Machine-learning estimates, not calculations

Crystal & Method & Remark & Work of separation [J/m²] \\
\hline
P63/mmc LaSeF(10-10) on Fd-3m Ge(100) & ML-estimated r²SCAN+rVV10 & - & 0.45 \\
cubic MgSe(100) grown on rhombohedral NaLuS$_{2}$(10$\bar{1}$4) & ML-estimated r²SCAN+rVV10 & - & 1.14 \\
Rh(001) on NiGe(011) (MnP structure) & ML-estimated r²SCAN+rVV10 & this method has passed no lab check, and failed one on pairs that react & 3.73 \\
fcc Ag(100) grown on tetragonal MoSi$_{2}$(001) & ML-estimated r²SCAN+rVV10 & - & 2.19 \\